Machine-learning estimates, not calculations

Crystal, Symmetry, System, Theory, Remark, Transition level for +4/+3 relative to the VBM [eV]
wurtzite AlN, P63mc, S_N-Si_N complex, ML-HSE06, shallow levels aren't counted, 0.43